# Output of a DFT surrogate for real and hypothetical materials (not simulated directly)

compound & symmetry & case & method & remark & result \\
\hline
glassy 46.2SiO$_2$-46.2TiO$_2$-7.5Al$_2$O$_3$ (mol%) & - & - & ML-r2SCAN+rVV10 & a learned potential made the glass & Young's modulus 80 GPa \\
Ag$_3$SbTe$_4$ & Pmn2$_1$, no. 31 & - & ML-r2SCAN+rVV10 & - & bulk modulus 41.2 GPa \\
Si0.625Ge0.25Sn0.125/Si0.6875Ge0.3125 on GaAs0.875Sb0.125(001) & - & - & ML-HSE06 + SOC & this method failed a lab check & electron barrier from the first layer into the second -0.21 eV \\
crystalline CoAg on amorphous Al2O3 & - & - & ML-r²SCAN & a learned potential made the glass & unrelaxed work of separation 0.67 J/m² \\
Cu(001) deposited on PdSi(111) & - & - & ML-r2SCAN+rVV10 & this method failed a lab check & work of separation 2.92 J/m² \\
K$_2$La$_2$S$_3$ (potassium lanthanum sulfide) & R$\bar{3}$m, no. 166 & - & ML-r2SCAN+rVV10 & - & formation energy -1.95 eV per atom \\
ScHfCoIr intermetallic & F$\bar{4}$3m, no. 216 & - & ML-r²SCAN & - & formation energy -0.80 eV per atom \\
monolayer PbI2 on VS2 & - & - & ML-r2SCAN+rVV10 with HSE06 band edges & this method failed a lab check & electron barrier 1.37 eV \\
CaCN2 & P21/c & interstitial Ca & ML-r2SCAN with HSE06 band edges & further charges may be stable & transition level above valence band (+1/0) 3.26 eV \\
glassy Sb$_{24}$Ge$_8$Se$_{47}$S$_{21}$ & - & - & ML-HSE06 & a learned potential made the glass & estimated gap without tail states 2.00 eV \\
NiTe$_3$ (nickel telluride) & P$\bar{3}$m1, no. 164 & (0001) slab & ML-r2SCAN+rVV10 & - & surface energy 0.29 J/m² \\
Ta8Nb15Si3Sb3Mo3Au2 & Pmm2 & - & ML-r²SCAN & - & formation energy -0.31 eV per atom \\
Rb3Au3Mg4 & P-3m1 & (10-10) surface & ML-LDA & - & surface energy 0.37 J/m² \\
Ba$_2$Si$_2$Ge$_2$P & C2/m, no. 12 & - & ML-r2SCAN+rVV10 & - & plasma frequency 3.22 eV \\
Cu$_{15}$SrO$_4$F$_{24}$ & Cm, no. 8 & - & ML-PBE0 & - & formation energy -1.76 eV per atom \\
La2Cu3Zn6 & P-62m & - & ML-HSE06 & - & estimated band gap 0.00 eV \\
Ag host with O solute at T = 400 K & - & - & ML-r²SCAN & - & free energy of segregation to grain boundaries -0.42 eV \\
BeO(11$\bar{2}$0)/HgCdO$_2$(100) heterojunction & - & - & ML-r2SCAN+rVV10 with HSE06 band edges & - & valence offset (film less substrate) -1.43 eV \\
RaHf(AsO4)2 & C2/m & (010) surface, from the bulk band edges & ML-r²SCAN & - & ionization energy 7.95 eV \\
Gd$_2$Zn$_2$O$_5$ (gadolinium zinc oxide) & Pna2$_1$, no. 33 & - & ML-r²SCAN & - & shear modulus 47.6 GPa \\
glassy Ga$_{47}$Sb$_8$Se$_{45}$ & - & - & ML-r2SCAN with HSE06's shift & a learned potential made the glass; this method failed a lab check & estimated Tauc gap 1.18 eV \\
glassy 23.6La$_2$O$_3$-35.1PbO-29.7ZrO$_2$-11.5Al$_2$O$_3$ (mol%) & - & - & ML-r2SCAN+rVV10 & a learned potential made the glass & Young's modulus 68 GPa \\
Cu$_3$VS$_4$ (copper vanadium sulfide) & P$\bar{4}$3m, no. 215 & Sb at the vanadium position (Sb$_\text{V}$), in the growth regime where the defect forms most readily & ML-r2SCAN with HSE06 band edges & further charges may be stable & formation energy with Fermi level in mid gap 1.13 eV \\
ordered Mg$_{0.5}$Cd$_{0.5}$Se & P$\bar{4}$m2, no. 115 & Li at the Cd position (LiCd) & ML-r2SCAN+rVV10 with HSE06 band edges & further charges may be stable & transition level above valence band (0/-1) 0.56 eV \\
Ta3NbNi2 & Cmmm & - & ML-r²SCAN & - & formation energy -0.10 eV per atom \\
1L-ZrS$_3$/Ni(100) & - & - & ML-r2SCAN+rVV10 with HSE06 band edges & this method failed a lab check & electron barrier 0.21 eV \\
amorphous La77Al23 oxynitride with 28% N & - & - & ML-r²SCAN & a learned potential made the glass & static dielectric constant 25.3 \\
La$_3$Ti$_3$GaCo$_2$O$_{15}$ & R3, no. 146 & - & ML-r²SCAN & - & electronic permittivity 6.54 \\
Nd$_7$GaGe$_8$O$_{28}$ & P2, no. 3 & - & ML-PBE0 & 4f levels left out & estimated band gap 6.13 eV \\
MgCrO(PO$_4$) & C2/c, no. 15 & one phosphorus and one chromium atom with their lattice sites swapped, charge: 0 & ML-r2SCAN+U & - & energy to exchange two nearby atoms 3.39 eV \\
ordered YGa$_{0.5}$Al$_{2.5}$ & I4/mmm, no. 139 & - & ML-PBEsol + SOC & - & phonon-limited resistivity at 300 K 13.6 μΩ cm \\
NiAl(110) deposited on InTaO$_4$(010) & - & - & ML-r2SCAN+rVV10 with HSE06 band edges & - & electron barrier 1.46 eV \\